Estimates for ideal, clean interfaces

crystal, theory, work of separation (WoS) [J/m^2]
bcc tungsten(110) grown on indium monotelluride (100), surrogate r2SCAN+rVV10, 2.35